A fitted model's guesses for real and hypothetical materials (not simulated directly)

ML-DD-RSH-CAM run on BaAl2O(BO3)2 (R32), K-for-Ba substitution (KBa) (remark: further charges may be stable) finished: (0/−1) acceptor level above the valence band = 2.55 eV
ML-HSE06 with spin-orbit coupling where it matters, averaged at 300 K run on Na2ZrAs2 (P-3m1) finished: ⟨mh*⟩ (HSE06) = 0.294 m₀
ML-r2SCAN+rVV10 run on Ba2Ni3 (P-3m1) finished: rigidity modulus = 11.4 GPa
ML-PBEsol run on Nb3V7Si6 (P-62m) finished: bulk modulus K = 202 GPa
ML-r2SCAN+rVV10 with HSE06 band edges run on IrTe2 contact to monolayer MoSe2 (remark: this method failed a lab check) finished: n-SBH = 0.98 eV
ML-r2SCAN run on Sr2ScInO5 (C2) finished: effective hole mass = 1.96 m₀
ML-r2SCAN run on amorphous hafnium boron oxide (Hf0.61B0.39O1.805) (remark: a learned potential made the glass) finished: low-frequency dielectric constant = 12.9
ML-r2SCAN and r2SCAN+rVV10 run on K2PtSe2 (Immm) finished: ion-clamped dielectric constant = 5.65
an ML model of the study of adsorption in HSE06+D4 (starting from r2SCAN's structures) run on OsNiAs4(110) surface (P2/m) finished: ΔE_ads(OH) at the HSE06-D4 level = 0.13 eV
ML-PBEsol run on CoRuZnGe (Pm) finished: predicted bandgap = 0.00 eV
ML-r2SCAN run on CaAl2O4 (monocalcium aluminate) (P2_1/m), Al–Ca antisite pair, charge: 0 finished: antisite pair formation energy (nearby sites) = 4.76 eV
ML-r2SCAN+rVV10 with HSE06 band edges run on Sr3As4(110)/SrTiO3(100) heterojunction finished: valence band lineup (Sr3As4 measured from SrTiO3) = 2.91 eV
ML-HSE06+SOC run on Al0.125Ga0.875As0.625Sb0.375/InP heterojunction, coherently strained to (001)-oriented InP (remark: this method failed a lab check) finished: conduction band lineup (InP measured from Al0.125Ga0.875As0.625Sb0.375) = -0.16 eV
ML-r2SCAN run on VZn3 on GaN(000-1) finished: γ_int = 1.27 J/m²
ML-HSE06 run on FeCrO4 (iron(II) chromate) (Cmcm), (112)-oriented surface, from the bulk band edges finished: ionization potential = 7.18 eV
ML-HSE06 run on FeRhF6(10-14) surface (R-3), from the bulk band edges finished: ionization potential = 9.55 eV
ML-HSE06 run on Ba(BF4)2 (P4/mbm) finished: ion-clamped dielectric constant = 1.92
ML-r2SCAN+rVV10 run on bilayer Mg3Ge2O5(OH)4 (remark: this method failed a lab check) finished: separation energy per unit area = 0.348 J/m²
ML-HSE06+SOC run on In0.3125Al0.375Ga0.3125As/AlAs1−xSbx (x = 0.875) heterojunction, coherently strained to (001)-oriented In0.75Al0.25As (remark: this method failed a lab check) finished: conduction band lineup (AlAs0.125Sb0.875 measured from In0.3125Al0.375Ga0.3125As) = 0.69 eV
ML-r2SCAN with HSE06's shift run on amorphous Te-Ba-S-Sb (22 at.% Ba, 22 at.% S and 4 at.% Sb, balance Te) (remark: a learned potential made the glass; this method failed a lab check) finished: predicted Tauc-plot optical bandgap = 1.11 eV
ML-r2SCAN with hybrid band edges run on amorphous Ho0.8Ta0.2O1.7 on 4H-SiC (remark: a learned potential made the glass; this method failed a lab check; 4f levels left out) finished: conduction band lineup (Ho0.8Ta0.2O1.7 measured from 4H-SiC) = 0.20 eV
ML-r2SCAN+rVV10 with HSE06 band edges run on monolayer HfSe2 on Sn(100) (remark: this method failed a lab check) finished: n-SBH = 0.23 eV
ML-r2SCAN run on SrCaNi3 (P3m1) finished: room-temperature resistivity = 15.4 μΩ·cm
ML-r2SCAN run on amorphous aluminum indium tantalum oxide (Al0.51In0.35Ta0.14O1.64) (remark: a learned potential made the glass) finished: predicted E_gap (incl. tail states) = 3.42 eV
ML-RPBE run on AgIr (Cmcm), (010) surface finished: ΔE_H (RPBE) = 0.14 eV
an ML model of the study of adsorption in HSE06+D4 (starting from r2SCAN's structures) run on SnCr4S7(120) surface (P2_1/c) finished: E_ads(H) from HSE06+D4 = -0.33 eV
ML-r2SCAN+U run on Ag2Mn(InO3)2 (R-3), T = 300 K finished: isotopically pure κph = 7.6 W/mK
ML-HSE06 run on CsCrP2SeS6 (C2) finished: ion-clamped dielectric constant = 4.64
ML-r2SCAN+rVV10 run on amorphous Al-doped La2O3 (5 cation % Al) (remark: a learned potential made the glass) finished: volumetric mass density = 6.11 g/cm³
ML-r2SCAN+rVV10 run on amorphous hafnium titanium zirconium aluminum oxide (Hf0.7Ti0.12Zr0.11Al0.07O1.965) (remark: a learned potential made the glass) finished: formation energy per atom = -3.65 eV per atom
ML-r2SCAN+rVV10 run on Td-WTe2 contact to monolayer α-In2Se3 (octahedral In down) finished: work per unit area to rigidly separate the interface = 0.27 J/m²
ML-r2SCAN run on Cu2AgZn3 (Immm) finished: unscreened plasma frequency = 8.23 eV